Formula, Method, Work of separation without relaxation [J m-2]
ZrSiS–monolayer WSSe (S side down) interface, ML-r2SCAN+rVV10, 0.30
VN(100)–monolayer GaTe interface, ML-r2SCAN+rVV10, 0.40